# Learned estimates of DFT results for known or invented materials (not calculations)

[ML-r2SCAN+rVV10] orthorhombic Cu3Sn(001) on an orthorhombic Zr3AlN(010) substrate (remark: this method failed a lab check): work of interfacial separation = 3.35 J m-2
[an ML model of the study of adsorption in HSE06+D4 (starting from r2SCAN's structures)] yttrium zinc nitride (YZn4N4) (space group P4_2/n), (001) surface plane: energy change on sulfur adsorption using the HSE06 hybrid functional with Grimme's D4 dispersion = -1.22 eV
[ML-r2SCAN+rVV10] melt-quenched amorphous Te0.8As0.17Se0.03 (remark: a learned potential made the glass): elastic modulus = 18.7 GPa
[ML-r2SCAN+rVV10] cubic RbHgF3(110) on a tetragonal ZnGeP2(100) substrate (remark: this method failed a lab check): work of interfacial separation = 1.44 J m-2